According to ML-DFT (r2SCAN), Mg₅Rh₄Ga in P4/mmm has a plasma frequency ω_p of 5.55 eV.